A fitted model's guesses for real and hypothetical materials (not simulated directly).

Calculations on amorphous Ga13Sb13Ge4S70 with an ML model of a learned potential yield a ρ of 3.20 g/cm3.
Calculations on amorphous Si-Ti-O (cation ratio Si:Ti = 81:19) with an ML model of a learned potential yield a ρ of 2.34 g/cm3.
Calculations on amorphous Si66Sc25Mg9 oxide with an ML model of a learned potential yield a ρ of 2.59 g/cm3.
Calculations on amorphous Si51Al49 oxynitride with 22% N with an ML model of a learned potential yield a ρ of 2.71 g/cm3.
With an ML model of a learned potential, we obtain for amorphous S78Sr22 oxynitride with 19% N a ρ of 3.39 g/cm3.
With an ML model of a learned potential, we obtain for amorphous S-Te-Sb-Si (21 at.% Te, 19 at.% Sb and 11 at.% Si, balance S) a ρ of 3.76 g/cm3.
Calculations on amorphous Al49Sr40Mg11 oxide with an ML model of a learned potential yield a ρ of 3.59 g/cm3.
With an ML model of a learned potential, we obtain for amorphous silicon lanthanum scandium oxide (La/(Si+La+Sc) = 0.16, Sc/(Si+La+Sc) = 0.11) a ρ of 3.04 g/cm3.
Calculations on amorphous SiYMgON (18.1 at.% Si, 16.8 at.% Y, 7.1 at.% Mg, 37.1 at.% O and 20.9 at.% N) with an ML model of a learned potential yield a ρ of 3.97 g/cm3.
With an ML model of a learned potential, we obtain for amorphous strontium titanium silicon oxide (Ti/(Sr+Ti+Si) = 0.41, Si/(Sr+Ti+Si) = 0.17) a ρ of 4.04 g/cm3.
With an ML model of a learned potential, we obtain for amorphous Si54Al37Ta9 oxynitride with 35% N a ρ of 3.37 g/cm3.
With an ML model of a learned potential, we obtain for amorphous SiMgLaON (30.2 at.% Si, 5.9 at.% Mg, 3.1 at.% La, 40.1 at.% O and 20.7 at.% N) a ρ of 3.05 g/cm3.
Calculations on amorphous Y53Se31Ta16 oxynitride with 25% N with an ML model of a learned potential yield a ρ of 5.51 g/cm3.
With an ML model of a learned potential, we obtain for amorphous Sb37Se63 a ρ of 5.19 g/cm3.
With an ML model of a learned potential, we obtain for amorphous S-Si-Ga (38 at.% Si and 7 at.% Ga, balance S) a ρ of 2.06 g/cm3.
With an ML model of a learned potential, we obtain for amorphous Si82Ta18 oxynitride with 23% N a ρ of 3.44 g/cm3.
Calculations on amorphous S-As-Ga (15 at.% As and 8 at.% Ga, balance S) with an ML model of a learned potential yield a ρ of 2.56 g/cm3.
With an ML model of a learned potential, we obtain for amorphous Se-Te-Sb-Ge (33 at.% Te, 14 at.% Sb and 7 at.% Ge, balance Se) a ρ of 5.06 g/cm3.
Calculations on amorphous Se-Ge-As-Si (33 at.% Ge, 16 at.% As and 11 at.% Si, balance Se) with an ML model of a learned potential yield a ρ of 4.30 g/cm3.
With an ML model of a learned potential, we obtain for amorphous La44Si40Al9Ta7 oxide a ρ of 4.77 g/cm3.
With an ML model of a learned potential, we obtain for amorphous Ga24Te76 a ρ of 5.40 g/cm3.
Calculations on amorphous As22Ge78 with an ML model of a learned potential yield a ρ of 4.90 g/cm3.
With an ML model of a learned potential, we obtain for amorphous silicon aluminum tantalum oxide (Al/(Si+Al+Ta) = 0.4, Ta/(Si+Al+Ta) = 0.1) a ρ of 2.95 g/cm3.
Calculations on amorphous Te-Ge-Sb (38 at.% Ge and 6 at.% Sb, balance Te) with an ML model of a learned potential yield a ρ of 5.58 g/cm3.